{"compound": "La8Rh2Ir3", "space_group": "C2/m", "method": "ML-r²SCAN", "plasma frequency ω_p [eV]": 2.43}
{"compound": "Cr₃VCu₂O₈", "space_group": "#166", "method": "ML-r2SCAN+U", "plasma frequency ω_p [eV]": 0.65}
{"compound": "Co₃Mn₆As₄N₂", "space_group": "#139", "method": "ML-r²SCAN", "plasma frequency ω_p [eV]": 2.29}
{"compound": "Pd₆Ti₅Sc", "space_group": "#71", "method": "ML-r²SCAN", "plasma frequency ω_p [eV]": 3.21}
{"compound": "SnY₂LaC", "space_group": "#123", "method": "ML-r²SCAN", "plasma frequency ω_p [eV]": 3.19}
{"compound": "Sr₅SiAg₂", "space_group": "#187", "method": "ML-r²SCAN", "plasma frequency ω_p [eV]": 1.80}
{"compound": "Pd2CuAl3", "space_group": "P4/mmm", "method": "ML-r²SCAN", "plasma frequency ω_p [eV]": 7.02}
{"compound": "Au₃W₃Mo₂", "space_group": "#6", "method": "ML-r²SCAN", "plasma frequency ω_p [eV]": 4.03}